{"formula": "Nb3SIBr3Cl3", "sg": "P3m1, No. 156", "xc": "ML-G0W0 with spin-orbit coupling", "estimated bandgap [eV]": 1.8}